Learned estimates of DFT results for materials that may not exist (not simulated directly).

At the ML-r2SCAN with HSE06 band edges level, H_i in strontium molybdate (P2_1/c, #14) (under the most favorable growth conditions for the defect) (remark: further charges may be stable) shows a formation energy with Fermi level in mid gap of 0.37 eV.
At the ML-DFT-r2SCAN level, an In3Ru gate electrode on a-SiO2 (remark: a learned potential made the glass) shows a unrelaxed work of separation of 0.06 J/m².
At the ML-DFT-r2SCAN level, SbIn2 (Cmcm, #63) shows a shear modulus of 17.0 GPa.
At the ML-DFT-HSE06 level, CeSi7O16 (C2, #5) shows an energy of formation of -2.96 eV per atom.
At the ML-RPBE level, NaTi12Au6N6S6 (21-31) (P-62m, #189) shows an adsorption energy of N by RPBE of -0.37 eV.
According to ML-DFT-r2SCAN, BiSb (Pnma) has an energy of formation of 0.02 eV per atom.
According to ML-r2SCAN+rVV10, Na4MgWO6 (C2/m, #12) has an energy of formation of -2.34 eV per atom.
According to ML-r2SCAN+rVV10, BL GaGeTe (remark: this method failed a lab check) has a work of separation of 0.251 J/m².